Compound, Symmetry, System, Theory, Remark, Result
Sc3Ni2Au4, C2/m, -, ML-r2SCAN, -, plasma frequency 3.74 eV
CoAl(110) on PbF2(111) (fluorite structure), -, -, ML-r²SCAN+rVV10, this method failed a lab check, work of separation 0.82 J/m²
Ru, P63/mmc, dilute limit of Cr doping, ML-r2SCAN, -, heat of solution from its element 0.19 eV
InTa7O19, P-6c2, Li interstitial defect (Li(i)), "an ML model of the study of a defect (r²SCAN, against HSE06's band edges)", further charges may be stable, "defect's formation energy in mid-gap, under the growth that favours it -1.13 eV"
"K0.5Na0.5SbO3/CaZr0.75Ti0.25O3 heterojunction, (001) orientation, at the in-plane lattice constant of GdScO3", -, -, an ML model of a dielectric-dependent hybrid+SOC, this method failed a lab check, electron barrier from the first layer into the second 3.24 eV
Zr2Bi, C2/c, -, ML-r2SCAN, -, shear modulus 41.0 GPa
PtO2, R-3m, F on O's site, ML-HSE06, further charges may be stable, transition level above valence band (+1/0) 1.60 eV
C2/c Y2SiO5(20-1) on Ia-3 Y2O3(110), -, -, ML-r²SCAN+rVV10 with HSE06 band edges, -, valence offset (film less substrate) -0.30 eV
Li5MnCl8, Cmmm, -, ML-r²SCAN+U+rVV10, -, hole mass 3.7 m_e
InAs(100) (F-43m) contacted by Au(111) (Fm-3m), -, -, ML-r²SCAN+rVV10 with HSE06 band edges, this method failed a lab check, electron barrier -0.11 eV
HfZr3Ti4Ir2W2, P-3m1, -, ML-r2SCAN, -, plasma frequency 3.29 eV
Th(HPO3)2, P-3m1, -, ML-r²SCAN+rVV10, -, hole mass 2.31 m_e
crystalline IrScC2 on amorphous ZrO2 with 7 O/nm² between them, -, -, ML-r2SCAN, a learned potential made the glass; this method failed a lab check, effective work function 3.97 eV
Cd4Te3Se, P-43m, substitutional I impurity at the Te site (I(Te)), ML-HSE06, further charges may be stable, transition level above valence band (+1/0) 1.45 eV
ZnS, Fm-3m, "Zn vacancy migration, ion charge: 2, path: the easiest", ML-HSE06 on a learned potential's paths, -, migration barrier 0.78 eV
K6U10Ag4O35, P21, (10-1) surface plane, ML-r2SCAN, -, surface energy 0.62 J/m²
SrGaInSe4, P4/nbm, (100) surface plane, ML-r2SCAN, -, ionization energy 6.34 eV
FrPbI3, Cmcm, -, ML-r²SCAN+rVV10, without LO-TO splitting, highest zone-center phonon 115 cm⁻¹
SrMg2Bi2, P3m1, -, ML-r²SCAN+rVV10, -, hole mass 0.321 m_e
amorphous Ti57Al26Hf17 oxide, -, -, ML-r2SCAN, a learned potential made the glass, static dielectric constant 21.2
"(Ge,Sn)Ox-inserted amorphous SiO2/HfO2 (inserted cations: 50% Ge, 50% Sn)", -, -, ML-r2SCAN, a learned potential made the glass; this method failed a lab check; the HfO2 is largely crystalline, threshold shift -0.062 V
CaY2HfSe6, C2/c, substitutional Eu impurity at the Ca site (Eu(Ca)), ML-r²SCAN with HSE06 band edges, further charges may be stable, transition level above valence band (+1/0) 0.62 eV
"amorphous silicon titanium boron oxynitride (B/(Si+Ti+B) = 0.17, Ti/(Si+Ti+B) = 0.16, N/(N+O) = 0.3)", -, -, ML-r²SCAN+rVV10, a learned potential made the glass, Young's modulus 101 GPa
Zn2Sn2AsP3, C2, Cr on Sn's site, ML-DD-RSH-CAM, further charges may be stable, transition level above valence band (+1/0) 0.01 eV